Estimated by a model fitted to DFT

monoclinic ZrO2 [P21/c], Ta_Zr-Ta_Zr pair; estimated HSE06; binding energy associated with Ta_Zr(0) + Ta_Zr(0) + e⁻ → Ta_Zr–Ta_Zr(-1) 0.18 eV